Estimates, from a fitted model

Table. ML-estimated energy gap [eV].
Ca0.7Ba0.3O: 5.48
TaTeBr3: 1.17
SiAg2Te3: 0.88
La₂Tl₆AgBiS₁₄: 1.31
CaIn1.5Ga0.5Se2S2 (Cccm): 2.68
BaCa3OSb2: 1.23
BaGa₂SiGeSe₇: 2.48
MnGa₂Te₃.₂S₀.₈: 1.79